Machine-learning estimates, not calculations

Formula	Case	Theory	Energy released by the reaction Cu_Si(-3) + Ti_Si(0) → Cu_Si–Ti_Si(-3) [eV]
4H-SiC	nearest-neighbor pair of titanium replacing a silicon atom and substitutional copper on the silicon sublattice	ML-HSE06	0.24